Surrogate-model predictions

We ran ML-HSE06 on a potassium atom at an interstitial site beside a lanthanum atom occupying an aluminum site in α-Al2O3 (remark: shallow levels aren't counted) and found that its ε(+3/+2) referenced to the valence band edge is 0.08 eV.

When a complex of substitutional bromine on the nitrogen sublattice and a lanthanum atom occupying a gallium site in wurtzite GaN is calculated with ML-estimated HSE06 (remark: shallow levels aren't counted), the position of the +2/0 level above the VBM is 2.9 eV.